# Properties predicted by machine learning (not first-principles results)

Crystal & Space group & System & Functional & Remark & Result \\
\hline
film of Cmcm Pd$_{3}$Te$_{2}$(010) on I4$_{1}$/a ZrGeO$_{4}$(001) & - & - & ML-r²SCAN+rVV10 & this method failed a lab check & work of separation 0.58 J/m² \\
Ca3(BO3)P & P63/mmc & - & ML-r2SCAN meta-GGA & - & hole mass 1.85 m_e \\
Th2Cu3Al5 & P2/c & - & ML-r2SCAN meta-GGA & - & energy of formation -0.45 eV/atom \\
I4mm Pb$_{2}$ZrTiO$_{6}$(100) [perovskite (110)]/R$\bar{3}$m RbSmSe$_{2}$(10$\bar{1}$1) stack & - & - & ML-r²SCAN+rVV10 with HSE06 band edges & 4f levels left out & valence offset (film less substrate) -1.05 eV \\
amorphous Sb58Mg42 oxynitride with 37% N & - & - & an ML model of a learned potential & - & density 4.54 g/cm³ \\
Tm$_{4}$CuLa(332) surface & P4/mcc & - & ML-r2SCAN meta-GGA & - & work function 3.17 eV \\
P63/mmc AuSn(0001) on Fm-3m GeTe(100) & - & - & ML-r²SCAN+rVV10 with HSE06 band edges & this method failed a lab check & electron barrier 0.37 eV \\
Hf(0001) contact to ML MoSe$_{2}$ & - & - & ML-r²SCAN+rVV10 with HSE06 band edges & this method failed a lab check & electron barrier 0.76 eV \\
WB$_{2}$Si & P4/mmm & - & ML-GGA-PBEsol & - & estimated band gap 0.00 eV \\
K$_{2}$LiAgF$_{4}$ & P2/m & - & ML-r2SCAN meta-GGA & - & hole mass 7.3 m_e \\
Zr$_{3}$Au$_{4}$Sn$_{4}$ & P$\bar{4}$3m & - & ML-r2SCAN meta-GGA & - & bulk modulus 106 GPa \\
Zn0.125Mg0.875Se0.875Te0.125/In0.5Al0.5As0.3125P0.6875 on GaAs(001) & - & - & ML-HSE06 + spin-orbit coupling & this method failed a lab check & electron barrier from the first layer into the second -0.04 eV \\
PdRe2O8 & P-3 & - & ML-r²SCAN+rVV10 & - & hole mass 4.2 m_e \\
37Al$_{2}$O$_{3}$–38.4SiO$_{2}$–24.7HfO$_{2}$ glass (mol%) & - & - & ML-r2SCAN meta-GGA & a learned potential made the glass & static dielectric constant 8.5 \\
amorphous Al$_{2}$O$_{3}$–Cr$_{3}$Ru interface, with 4.5 O/nm² at the interface & - & - & ML-r2SCAN meta-GGA & a learned potential made the glass & unrelaxed work of separation 2.00 J/m² \\
Cr$_{14}$Si$_{11}$S$_{75}$ glass & - & - & ML-r²SCAN+D3 & a learned potential made the glass & formation energy -0.44 eV/atom \\
Pnma Ir$_{2}$Si(001) on a Fm$\bar{3}$m KH(100) substrate & - & - & ML-r²SCAN+rVV10 with HSE06 band edges & this method failed a lab check & electron barrier 1.09 eV \\
amorphous Hf$_{0.8}$Al$_{0.2}$O$_{1.9}$/ML WS$_{2}$ insulator-semiconductor interface & - & - & ML-r²SCAN with hybrid band edges & a learned potential made the glass; this method failed a lab check & electron barrier 1.94 eV \\
CaSiHg$_{3}$PdAu$_{9}$ & P$\bar{6}$m2 & - & ML-r2SCAN meta-GGA & - & plasma frequency 4.96 eV \\
Li2LuGaS4 & P-3m1 & (10-10) surface, from the bulk band edges & ML-r2SCAN meta-GGA & - & ionization energy 5.80 eV \\
cesium hexafluoroiridate(IV) & P$\bar{3}$m1 & (01$\bar{1}$1) face, from the bulk band edges & ML-r2SCAN meta-GGA & - & ionization energy 5.85 eV \\
TaCu$_{3}$ & P4/nmm & - & ML-r²SCAN, quasi-harmonic to first order & - & mean linear thermal expansion at 300 K by r2SCAN 11.9 10⁻⁶/K \\
zinc silicate & I$\bar{4}$2d & - & ML-r2SCAN meta-GGA & without LO-TO splitting & top optical phonon 932 cm-1 \\
BaB$_{2}$C$_{2}$(201) surface & P4/mbm & - & ML-r2SCAN meta-GGA & - & adsorption energy of F by r2SCAN -2.32 eV \\
amorphous As15Te72Se13 & - & - & ML-r²SCAN with HSE06's shift & a learned potential made the glass; this method failed a lab check & estimated Tauc gap 0.61 eV \\
Ce$_{3}$Sr$_{9}$Bi$_{4}$Br$_{12}$ & R$\bar{3}$m & - & ML-HSE06 hybrid DFT & - & energy of formation -1.82 eV/atom \\
Ag & Fm-3m & dilute Sn solute & ML-r2SCAN meta-GGA & - & heat of solution from its element 0.04 eV \\
La7BiO12 & Pmc21 & - & ML-r²SCAN+rVV10 & - & mean electron mass 1.59 m_e \\
50.9Ta$_{2}$O$_{5}$–21.6Bi$_{2}$O$_{3}$–27.6SiO$_{2}$ glass (mol%) & - & - & ML-r²SCAN+rVV10 & a learned potential made the glass & density 7.12 g/cm³ \\
amorphous Co52Al48 oxide & - & - & ML-r²SCAN with HSE06's shift & a learned potential made the glass; this method failed a lab check & estimated Tauc gap 4.00 eV \\
La$_{4}$Zn$_{3}$Si$_{2}$ & P$\bar{3}$ & - & ML-r2SCAN meta-GGA & - & energy of formation -0.54 eV/atom \\
Ti$_{5}$MnSi$_{6}$(010) surface & Cmmm & - & ML-RPBE & - & adsorption energy of O by RPBE -0.89 eV \\